Estimated by a model fitted to DFT

Compound; Functional; Work of separation [J/m²]
trigonal PdTe₂ (0001)/monoclinic Ir₄Si₅ (100) stack; ML-estimated r2SCAN+rVV10; 1.25
tetragonal W₂B (211)/cubic Co₂MnGa (100) stack; ML-estimated r2SCAN+rVV10; 5.35